# ML estimates for known or invented materials

[ML-r²SCAN+rVV10] amorphous La48N43Zr9 oxide (remark: a learned potential made the glass): Young's modulus = 63 GPa
[ML-RPBE] (111) tetragonal La9Be5AgPt2Rh4 surface (P4mm): adsorption energy of CH3 by RPBE = 0.3 eV
[ML-r²SCAN+rVV10] triclinic CsBi2Cl7 (P-1) (remark: without LO-TO splitting): highest zone-center phonon = 284 cm⁻¹
[ML-r2SCAN meta-GGA] orthorhombic TiFeMn2Ir2Ga2 (Cmce): plasma frequency = 2.5 eV
[ML-r2SCAN meta-GGA] (001) tetragonal CsPt3Ge4 surface (P4/mmm): surface energy = 0.3 J/m²
[ML-r2SCAN meta-GGA] Sc4NiRh2Zn (R-3m): shear modulus = 45 GPa
[ML-r²SCAN+rVV10] rhombohedral Ca3Y3ScAl6Sn3O24 (R-3c): formation energy = -3.2 eV per atom
[ML-r²SCAN+rVV10] (100) orthorhombic BaSb2S4 surface (Pnma): ionization energy = 4.9 eV
[ML-r2SCAN meta-GGA] crystalline HfZrC2 on amorphous Al2O3 (remark: a learned potential made the glass; this method failed a lab check): effective work function = 4.5 eV
[ML-r2SCAN meta-GGA] KNaHo2Te8 (Imm2): electronic permittivity by r2SCAN = 10
[ML-r²SCAN+rVV10 with HSE06 band edges] YMg (110) [Pm-3m] on InGaZnO4 (11-20) [R3m] (remark: this method failed a lab check): electron barrier = -0.2 eV
[ML-r²SCAN with HSE06's shift] amorphous (Al0.91La0.09)2O3 (remark: a learned potential made the glass; this method failed a lab check): estimated Tauc gap = 6.3 eV
[ML-r²SCAN+rVV10] amorphous Hf-Y-Bi-O (cation ratio Hf:Y:Bi = 76:18:6) (remark: a learned potential made the glass): Young's modulus = 136 GPa
[ML-r2SCAN meta-GGA] tetragonal Co4Si (I4/m): shear modulus = 74 GPa
[ML-r²SCAN+D3] amorphous S-As-Si (32 at.% As and 11 at.% Si, balance S) (remark: a learned potential made the glass): formation energy = -0.2 eV/atom
[ML-r2SCAN meta-GGA] amorphous Ni83W17 oxide (remark: a learned potential made the glass): static dielectric constant = 12